Formula & Space group & Theory & Remark & Result \\
\hline
ordered Mg$_{0.5}$Cd$_{0.5}$Sb & P2$_1$2$_1$2$_1$ & ML-DFT (r2SCAN) & - & hole Frohlich coupling 0.307 \\
P63/mmc Co(10-10) on R-3m Al4C3(0001) & - & ML-r2SCAN+rVV10 with HSE06 band edges & this method failed a lab check & hole barrier 1.34 eV \\